Estimates, from a fitted model

For each compound: ML-estimated band gap energy [electron volts]; ML-estimated Young's modulus [GPa]; ML-estimated bulk modulus [gigapascals]
Ba0.9Sn0.1S (space group No. 225): 3.0, 64, 46.3
Nd3HoCuTe7: 0.67, 66, 50
Sb0.5Bi0.5SeI: 1.4, 28, 22.8
Ag0.81Cu0.19In5O8: 2.8, 140, 160
K2CeCl6 (space group P-3m1): 3.0, 19, 14.7
RbCaI3: 5.0, 18, 13.8
Li3Mn2Nb3Se6O25: 2.8, 90, 49.5
BaNa3Be12Cd2P11: 1.4, 110, 66
Ga1.96Al0.04O3 (space group No. 12): 4.9, 220, 185
K7Ta0.97As4N0.03: 1.2, 21, 18.7
KZnAsSe3: 1.9, 29, 19.6
DyVSe4: 0.77, 53, 51
Li12Ca3GeTe2O17: 4.8, 130, 88
CdYClO2: 4.1, 90, 84
CaP4Ag2O12: 4.6, 67, 62
Al2Se3.95Te0.05O11: 5.0, 68, 36.1
K0.01Na0.99F: 11.0, 72, 47.3
Gd3SbO7: 4.7, 200, 155
La3GaGe0.5Se6.95S0.05: 1.9, 66, 55
KGaSiS4: 3.9, 34, 23.6
K3LaAs2Se8: 1.7, 23, 17.7
Sr3Sb2O7: 2.9, 160, 125
BeSnAs2: 1.2, 100, 70
NaMnAs0.99Sb0.01: 0.9, 58, 38.7